This document contains no calculations or measurements, only machine-learned estimates of what each named method would give. Some random noise has been added.

Estimated relaxed work of separation (impurity left on the energetically preferred surface) for V(110) in contact with V-terminated V2AlC(0001) across an interface containing 1.3e15 atoms/cm² of Cl (remark: this method has passed no lab check, and failed one on pairs that react) (ML-estimated r²SCAN+rVV10): 2.48 J/m^2.
What does ML-estimated HSE06 give for the binding energy (positive if they attract) (between neutral defects) of Ge on Zr's site next to Ni on Zr's site in monoclinic ZrO2 (P21/c)? 0.3 eV.
The ML-estimated r2SCAN result for the relaxed separation work (lower of the values for leaving the impurity on the film or on the substrate) of Sb(0001) on TaSi2(10-11) with B at a coverage of 1/3 ML between them (remark: not checked against measurements) is about 0.6 J/m^2.
For the pair binding energy (neutral defects, positive if bound) of the P_Sn-Pdᵢ associate in cassiterite (SnO₂), ML-estimated HSE06 yields about 2.26 eV.
Using ML-estimated HSE06, we find that the E<sub>b</sub> for neutral pair from neutral constituents (isolated defects minus complex) for a vacancy–sodium defect pair (Va<sub>O</sub>–Na<sub>Si</sub>) in quartz (silica) (P3<sub>2</sub>21) is about 6.96 eV.
What does ML-estimated HSE06 give for the incremental binding energy (separate cluster and interstitial minus the combined complex, all neutral) of a vacant site bordered by two B in substitutional positions in diamond-cubic Ge (Fd-3m) with an extra Zn atom between lattice sites attached? 4.4 eV.
Density functional theory with ML-estimated r2SCAN puts the minimum segregation energy (interface minus semiconductor interior, at the most favourable site) for one Ti atom in an interstitial position at the plane of contact between Nb and Si(110) (remark: an idealized interface) at -2.0 eV.
Note on the Ru interstitial trapped by the vacancy-centred Mg3V cluster in Ge: neutral-interstitial binding energy with ML-estimated HSE06 is 1.6 eV.
Evaluating the pair binding energy (positive means attraction) for neutral defects for a complex of Pt at an interstitial site and interstitial N in alpha-GaN with ML-estimated HSE06 gives 2.6 eV.
Question: For Y on Si's site next to interstitial Ta in diamond cubic Si (Fd-3m), what is the binding energy E$_b$ (energy cost of separating the pair) for neutral defects in ML-estimated HSE06? Answer: 2.3 eV.
In the case of the (Ba_Ge–Te_Ge) defect complex in diamond-cubic Ge (Fd-3m), the binding energy Eb (energy released on pairing) for neutral pair from neutral constituents from ML-estimated HSE06 is 2.4 eV.
In this work, the relaxed separation work for a film of NiAl(110) on Mo2C(111) with 6.1e14 atoms/cm² of Zr at the interface (remark: this method has passed no lab check, and failed one on pairs that react) at the ML-estimated r²SCAN+rVV10 level is 3.3 J/m^2.
Property: relaxed work of separation (cost per unit area of detaching the film, with the impurity on the more favourable face); system: Ag(001) in contact with HfC(001) across an interface containing 5.6e14 atoms/cm² of B (remark: this method has passed no lab check, and failed one on pairs that react); ML-estimated r²SCAN+rVV10 value: 2.32 J/m^2.
